Estimates only: a machine-learned model predicted what each named method would give, and no value below is a calculation or measurement. Some random noise has been added.

ML-estimated HSE06 pairwise binding energy for the Ta-on-Si substitution as a nearest neighbour of one Fe atom in an interstitial position in SiGe, ordered as zinc blende (the real alloy is random) (remark: all defects neutral): about 2.0 eV.
Question: For a single Sc interstitial immediately neighbouring Sr at a site normally held by Zn in zinc-blende ZnSe, what is the binding energy (cost of moving the two defects far apart, all species neutral) in ML-estimated HSE06? Answer: about 0.8 eV.
The interfacial dopant segregation energy that ML-estimated r2SCAN assigns to Cu at an interstitial site sitting between the Ni3Sn4 (relaxed from COD 2106093) film and the Si(111) surface (remark: an idealized interface) is -1.54 eV.
For the pair binding energy (neutral charge states, negative if unbound) of an extra W atom on the monolayer immediately neighbouring an adsorbed Pd atom in monolayer WSe2, ML-estimated HSE06 yields 1.4 eV.
We consider the TiAl(101)-on-Hf-ended orthorhombic perovskite-type SrHfO3(101) interface carrying Zr at 0.45 monolayer coverage (remark: this method failed a lab check: a work of adhesion's change between two substrates), for which the ML-estimated r2SCAN+rVV10 relaxed work of separation is 2.1 J/m².
Turning to N at an interstitial site at the Si(110) face beneath a layer of HfGe (FeB type) (remark: an idealized interface), the ML-estimated r2SCAN segregation energy per atom (most stable interface position minus a position inside the semiconductor) amounts to -2.0 eV.
This section concerns WGe2 on Si(110) with substitutional Te on the Si site at the interface (remark: an idealized interface), whose best-site segregation energy in ML-estimated r2SCAN is about -1.8 eV.
The defect binding energy (pair and separate parts all uncharged, positive means bound) obtained with ML-estimated HSE06 for a defect pair in zinc-blende CdTe with the Ca-on-Cd substitution next to one C atom in place of a host Te atom is about 0.2 eV.
Property: interstitial binding energy (relative to the existing neutral cluster and a distant neutral interstitial, positive if bound); system: the H_i defect trapped by a complex of one vacancy and one Al on adjoining lattice sites in germanium; ML-estimated HSE06 value: 1.77 eV.
Question: For a film of Pb(111) on MgO(110) (rock salt structure) with 8.0e14 N atoms per square centimetre at the interface (remark: not checked against measurements), what is the relaxed work of separation (impurity left on the energetically preferred surface) in ML-estimated r2SCAN? Answer: 0.2 J/m².
With the ML-estimated HSE06 functional, the defect-defect binding energy for Ta occupying one Si site with one Ru atom in place of a host Si atom as its nearest neighbour in SiGe (F-43m) (remark: all defects neutral) works out to 1.4 eV.
The table lists the ML-estimated r2SCAN dopant segregation energy (best interface site relative to the semiconductor interior, negative if the interface is preferred) for an interface between amorphous Y2Zr2O7 and Si3Ge(001) containing B at a site normally held by Si (remark: an idealized interface; a learned potential made the glass) as about -0.2 eV.
Entry for IrSi (MnP type) on Si(110) with a single Au interstitial at the interface (remark: an idealized interface): ML-estimated r2SCAN bulk-to-interface segregation energy = -2.3 eV.
Result for Na at an interstitial site added to a monovacancy with two S substituted in its first shell in Ge, ML-estimated HSE06 level, interstitial detachment energy (cost of moving the added interstitial far from the cluster, all species neutral): about 2.50 eV.
